formula, functional, result
cubic gallium nitride (110) with a zinc silicon arsenide (100) overlayer, ML-r²SCAN+rVV10 with HSE06 band edges, conduction band step from GaN to ZnSiAs₂ 0.5 eV
R-3m Bi2Te3(0001) on F-43m ZnTe(110), ML-r²SCAN+rVV10 with HSE06 band edges, conduction band step from ZnTe to Bi₂Te₃ -1.9 eV
F-43m ScNiBi(110) on Pnma NaMgF3(101), ML-r²SCAN+rVV10 with HSE06 band edges, conduction band step from NaMgF₃ to ScNiBi -2.2 eV
BeGa₂O₄(100) [Fd3̄m] with a potassium magnesium fluoride (100) overlayer, ML-r²SCAN+rVV10 with HSE06 band edges, conduction band step from BeGa₂O₄ to KMgF₃ 2.3 eV